Surrogate-model predictions

c-Si, first-neighbour pair formed by substitutional S on the Si site and Cu at an interstitial site
functional: estimated HSE06
remark: shallow levels aren't counted
ε(+1/0) above the valence band maximum: 0.83 eV